In0.1875Al0.6875Ga0.125P/AlAs interface on a (001) GaAs substrate
functional: ML-HSE06 + spin-orbit coupling
estimated Eg(AlAs): 1.97 eV

ZnTe0.75S0.25/ZnTe0.625Se0.375 interface on a (001) InP substrate
functional: ML-HSE06 + spin-orbit coupling
estimated Eg(ZnSe0.375Te0.625): 1.86 eV

AlP0.25Sb0.75/GaAs on InP(110)
functional: ML-HSE06 + spin-orbit coupling
estimated Eg(GaAs): 0.551 eV

Ga0.5In0.5P/AlP interface on a (110) GaAs substrate
functional: ML-HSE06 + spin-orbit coupling
estimated Eg(AlP): 2.03 eV

Ge0.5Si0.5/Ge0.90625Si0.09375 interface on a (001) InP substrate
functional: ML-HSE06 + spin-orbit coupling
estimated Eg(Si0.09375Ge0.90625): 0.386 eV

In0.125Al0.3125Ga0.5625P/GaP on InP(001)
functional: ML-HSE06 + spin-orbit coupling
estimated Eg(GaP): 0.76 eV

In0.1875Al0.8125As0.6875Sb0.3125/GaAs0.3125Sb0.6875 on InAs(001)
functional: ML-HSE06 + spin-orbit coupling
estimated Eg(GaAs0.3125Sb0.6875): 0.369 eV

Ga0.9375Al0.0625As/Ga0.625Al0.375P interface on a (001) GaAs substrate
functional: ML-HSE06 + spin-orbit coupling
estimated Eg(Al0.375Ga0.625P): 1.76 eV